Estimated by a model fitted to DFT

Calculations on antifluorite Ir<sub>2</sub>P (111) on tetragonal NiF<sub>2</sub> (100) with ML-r2SCAN+rVV10 (remark: this method failed a lab check: work of separation) yield a work of separation W<sub>sep</sub> of 0.64 J m⁻².

Calculations on tetragonal MgF<sub>2</sub> (101) on orthorhombic InPO<sub>4</sub> (010) with ML-r2SCAN+rVV10 yield a work of separation W<sub>sep</sub> of 0.63 J m⁻².

With ML-r2SCAN+rVV10, we obtain for tetragonal Nb<sub>4</sub>O<sub>5</sub> (201) on cubic CoAl (111) a work of separation W<sub>sep</sub> of 3.09 J m⁻².

With ML-r2SCAN+rVV10, we obtain for the K2PtCl6(110)/CuCl(110) interface a work of separation W<sub>sep</sub> of 0.24 J m⁻².

Calculations on hexagonal Hf (10-10) on orthorhombic Rb<sub>2</sub>ZnCl<sub>4</sub> (011) with ML-r2SCAN+rVV10 (remark: this method failed a lab check: work of separation) yield a work of separation W<sub>sep</sub> of 0.87 J m⁻².

With ML-r2SCAN+rVV10, we obtain for Cmc21 Si2N2O(100) on Pnma NdGaO3(110) a work of separation W<sub>sep</sub> of 2.55 J m⁻².

With ML-r2SCAN+rVV10, we obtain for Ag(111) on Si3N4(0001) (α-silicon nitride structure) (remark: this method failed its lab check) a work of separation W<sub>sep</sub> of 0.79 J m⁻².

Calculations on Fm-3m Ir(110) on I-42d CuInSe2(110) with ML-r2SCAN+rVV10 (remark: this method failed a lab check: work of separation) yield a work of separation W<sub>sep</sub> of 2.56 J m⁻².

Calculations on Fm-3m Pt(111) on Pnma IrSi(101) with ML-r2SCAN+rVV10 yield a work of separation W<sub>sep</sub> of 4.11 J m⁻².

Calculations on P63/mmc PdTe(10-11) on Pnma IrSi(101) with ML-r2SCAN+rVV10 yield a work of separation W<sub>sep</sub> of 2.04 J m⁻².

With ML-r2SCAN+rVV10, we obtain for cubic RbF (100) on SiO<sub>2</sub> (001) [P4<sub>1</sub>2<sub>1</sub>2] a work of separation W<sub>sep</sub> of 1.07 J m⁻².

With ML-r2SCAN+rVV10, we obtain for hexagonal Pt<sub>2</sub>Si<sub>3</sub> (10-10) on cubic LaMg (100) a work of separation W<sub>sep</sub> of 2.97 J m⁻².